Estimated by a model fitted to DFT

| crystal | symmetry | case | theory | remark | result |
|---|---|---|---|---|---|
| zinc-blende AlAs | F-43m, cubic | (S_As + Vac_As) complex | ML-DFT-HSE06 | shallow levels aren't counted | transition level above valence band (0/-1) 2.08 eV |
| cubic Y2O3 | Ia-3 | Lu on Y's site next to interstitial Fe | ML-predicted DFT-HSE06 | shallow levels aren't counted | transition level above valence band (-1/-2) 5.62 eV |
| HfZrO4 | Pc, monoclinic | (Al_Hf + S_O) complex, ordered alloy phase | estimated DFT-HSE06 | shallow levels aren't counted | transition level above valence band (+3/+1) 2.13 eV |
| 3C-SiC | F-43m, cubic | (Cl_C + Fe_i) complex | ML-DFT-HSE06 | shallow levels aren't counted | transition level above valence band (+2/+1) 1.56 eV |
| alpha-quartz GeO2 | P3_121, trigonal | (Cl_i + Ni_i) complex | surrogate DFT-HSE06 | shallow levels aren't counted | transition level above valence band (+2/+1) 1.52 eV |
| MgO | Fm-3m, cubic | (Ga_Mg + In_Mg) complex | ML-predicted DFT-HSE06 | shallow levels aren't counted | transition level above valence band (+2/0) 5.19 eV |
| monoclinic HfO2 | - | (Mo_Hf + Y_Hf) complex | ML-estimated DFT-HSE06 | shallow levels aren't counted | transition level above valence band (0/-1) 3.48 eV |
| 2H-MoS2 | - | (F_S + Cu_i) complex | ML-DFT-HSE06 | shallow levels aren't counted | transition level above valence band (0/-1) 1.35 eV |
| rhombohedral LaAlO3 | R-3c | Re on Al's site next to interstitial N | ML-DFT-HSE06 | shallow levels aren't counted | transition level above valence band (+5/+3) 1.45 eV |
| c-BN | - | (Li_B + Na_B) complex | ML-predicted DFT-HSE06 | shallow levels aren't counted | transition level above valence band (-2/-3) 2.99 eV |
| rutile TiO2 | - | (Vac_O + Co_i) complex | surrogate DFT-HSE06 | shallow levels aren't counted | transition level above valence band (+5/+4) 1.01 eV |
| rutile SnO2 | P42/mnm | Ca on Sn's site next to Cl on O's site | ML-predicted DFT-HSE06 | shallow levels aren't counted | transition level above valence band (+1/0) 0.69 eV |
| beta-Si3N4 | P6_3/m, hexagonal | (Ag_Si + O_N) complex | estimated DFT-HSE06 | shallow levels aren't counted | transition level above valence band (0/-1) 1.47 eV |
| θ-Al2O3 | - | (Lu_Al + C_i) complex | surrogate DFT-HSE06 | shallow levels aren't counted | transition level above valence band (+1/0) 3.08 eV |
| wurtzite BeO | P6_3mc, hexagonal | (F_i + Na_i) complex | ML-estimated DFT-HSE06 | shallow levels aren't counted | transition level above valence band (+1/0) 1.51 eV |
| beta-Ga2O3 | - | (In_Ga + C_i) complex | estimated DFT-HSE06 | shallow levels aren't counted | transition level above valence band (+2/+1) 2.34 eV |
| C | Fd-3m, cubic | (Sn_C + Cl_i) complex | ML-estimated DFT-HSE06 | shallow levels aren't counted | transition level above valence band (0/-1) 4.11 eV |
| monoclinic ZrO2 | P2_1/c, monoclinic | (Ga_Zr + O_i) complex | ML-estimated DFT-HSE06 | shallow levels aren't counted | transition level above valence band (0/-1) 1.46 eV |
| tetragonal SrTiO3 | - | (N_O + Vac_Sr) complex | estimated DFT-HSE06 | shallow levels aren't counted | transition level above valence band (+2/0) 1.83 eV |
| α-quartz SiO2 | - | (Be_Si + Hf_Si) complex | ML-DFT-HSE06 | shallow levels aren't counted | transition level above valence band (+1/0) 0.06 eV |
| CuAu-I ordered InGaAs2 | P-4m2 | Ag on In's site next to Zn on Ga's site, an ordered alloy | ML-DFT-HSE06 | shallow levels aren't counted | transition level above valence band (0/-1) 0.11 eV |
| hexagonal GaN | - | (Zn_Ga + Mn_i) complex | ML-estimated DFT-HSE06 | shallow levels aren't counted | transition level above valence band (0/-1) 2.96 eV |
| 2H-WS2 | - | (Ca_W + N_S) complex | estimated DFT-HSE06 | shallow levels aren't counted | transition level above valence band (0/-1) 0.3 eV |
| c-Si | - | (Sb_Si + Na_i) complex | ML-predicted DFT-HSE06 | shallow levels aren't counted | transition level above valence band (+2/0) 0.98 eV |